Properties predicted by machine learning for materials that may not exist (not calculations):

FeGe deposited on 3C-SiC(001)
functional: ML-r2SCAN with HSE06 band edges
remark: this method failed a lab check
n-type Schottky barrier: 0.41 eV

Lu5Si3 deposited on Si(111), with interfacial Sb
functional: ML-r2SCAN with HSE06 band edges
remark: this method failed a lab check
n-type Schottky barrier: 0.23 eV